Properties predicted by machine learning for known or invented materials:

When the (010) surface of IrOs2O6 (Cmmm) is calculated with ML-r²SCAN, the surface energy is 1.50 J/m^2.
When the (010) InGa$_4$Sb$_5$ surface (No. 44) (from the bulk band edges) is calculated with ML-HSE, the ionization potential is 4.70 eV.
We ran ML-r²SCAN+rVV10 on the (01-12) PdAuS$_2$ surface (No. 166) and found that its surface energy is 0.56 J/m^2.
When Zr3Co on SiGe(110) is calculated with ML-r²SCAN with HSE06 band edges (remark: this method failed a lab check), the electron Schottky barrier is 0.55 eV.
We ran ML-r²SCAN on Ra5Pt2Ga2O5 (P4) and found that its ΔE$_f$ is -1.99 eV per atom.
We ran ML-r²SCAN+rVV10 with HSE06 band edges on 1L MoS$_2$ contacted by Cu$_3$Au(111) (remark: this method failed a lab check) and found that its electron Schottky barrier is 0.50 eV.
We ran ML-HSE on ScNbO$_4$ (scandium orthoniobate) (No. 13) and found that its ε$_∞$ is 4.56.
We ran ML-HSE on amorphous (TiO$_2$)$_{0.624}$(Y$_2$O$_3$)$_{0.147}$(SiO$_2$)$_{0.2}$(Ta$_2$O$_5$)$_{0.029}$ (remark: a learned potential made the glass) and found that its estimated band gap (tail states included) is 4.29 eV.
When KLu(Mn$_2$O$_4$)$_2$·4H$_2$O (No. 88) is calculated with ML-r²SCAN+rVV10, the hole effective mass is 13.5 m₀.
We ran ML-r²SCAN+U on Ca8Ti4Mn6V2O31 (C2/c) (remark: without LO-TO splitting) and found that its top zone-centre optical mode is 829 cm-1.
When InSi$_3$N$_5$ (No. 44) is calculated with ML-HSE, the estimated electronic band gap is 3.42 eV.
When the a-SiO$_2$/a-HfO$_2$ interface with Al–Sc oxide interlayer (cation ratio 50:50, total cation dose 3.6×10¹⁴ cm⁻²) is calculated with ML-r²SCAN (remark: a learned potential made the glass; this method failed a lab check; the HfO2 is largely crystalline), the gate threshold voltage shift is -0.018 V.
We ran ML-r²SCAN+rVV10 with HSE06 band edges on R-3m AgScO2(0001) on Pnna BiTaO4(100), fit 2 and found that its hole barrier from AgScO$_2$ into BiTaO$_4$ is 1.76 eV.
When ZnWO$_4$(010) covered by Ru(0001) is calculated with ML-r²SCAN+rVV10 (remark: this method failed a lab check), the work of separation (WoS) is 1.35 J/m^2.
We ran ML-r²SCAN+rVV10 on the (201) RbZnH$_2$ surface (No. 127) and found that its surface energy is 0.26 J/m^2.
We ran ML-r²SCAN on Bi$_8$Al$_2$CrSi$_9$O$_{36}$ (No. 6) (remark: without LO-TO splitting) and found that its top zone-centre optical mode is 1136 cm-1.
We ran ML-r²SCAN+U+rVV10 on the (21-31) surface of Y2MgVO6 (R-3) and found that its ionization potential is 4.76 eV.
When a GaN channel with a Nb$_2$Ti$_2$O$_9$ dielectric is calculated with ML-r²SCAN with hybrid band edges (remark: a learned potential made the glass; this method failed a lab check), the conduction band discontinuity (Nb$_2$Ti$_2$O$_9$ relative to GaN) is 0.71 eV.
When Hg$_8$Ti$_5$Re$_3$O$_{24}$ (No. 2) is calculated with ML-r²SCAN+U, the estimated electronic band gap is 0.39 eV.
We ran ML-HSE on Zn$_3$MoO$_6$ (No. 143) and found that its ε$_∞$ is 4.37.
When the (001) CaMg$_{30}$ZnO$_{32}$ surface (No. 123) (from the bulk band edges) is calculated with ML-HSE, the ionization potential is 5.61 eV.
We ran ML-r²SCAN on the (110) B2 PdHf surface and found that its surface energy is 1.57 J/m^2.
We ran ML-r²SCAN on YHgIO$_6$ (No. 1) and found that its ε$_∞$ is 4.08.
We ran ML-r²SCAN on an IrGa/BAs(110) Schottky contact and found that its interface energy E$_{int}$ is 1.05 J/m^2.